Al$_{10}$Zn$_{5}$Si$_{3}$Ni$_{8}$Ag$_{42}$ in I$\bar{4}$m2 by ML-r2SCAN meta-GGA → ΔE$_{f}$ -0.05 eV per atom
CoNi$_{14}$As in Amm2 by ML-r2SCAN meta-GGA → average linear thermal expansivity at T = 300 K 12.5 ppm/K
BaSr$_{18}$Ca$_{4}$La in P3m1 by ML-r2SCAN meta-GGA → predicted E$_{g}$ 0.00 eV
YAl3(BO3)4 in R32, W on Y's site, in the growth that favours it most by ML-r2SCAN with HSE06 band edges (remark: further charges may be stable) → E$_{form}$ (E$_{F}$ at midgap) 1.97 eV
interface between nickel (111) and potassium bromide (110) (rock salt structure) by ML-r2SCAN+rVV10 with HSE06 band edges → E$_{c}$ − E$_{F}$ at the interface 2.10 eV
Cu$_{3}$ZnIn in P2$_{1}$3 by ML-r2SCAN meta-GGA → G 35.8 GPa
CsCoRhSe3 in P21/m by ML-r2SCAN+rVV10 → ΔE$_{f}$ -0.69 eV per atom
amorphous As5Se64S31 by ML-r2SCAN with HSE06's shift (remark: a learned potential made the glass; this method failed a lab check) → predicted E$_{g}$ (Tauc) 1.68 eV
amorphous Al41Hf32Ba27 oxide by ML-r2SCAN meta-GGA (remark: a learned potential made the glass) → static relative permittivity 12.6
Rb$_{2}$PoTe$_{3}$ in R$\bar{3}$m by ML-r2SCAN meta-GGA → B$_{0}$ 17.1 GPa
Si(CN2)2 in I4122 by ML-HSE06 hybrid DFT → electronic part of the relative permittivity (ε$_{el}$) 2.74
P63/mmc Ti(0001) on P4/mmm FePt(100) by ML-r2SCAN+rVV10 (remark: this method failed a lab check) → work of separation 5.77 J/m2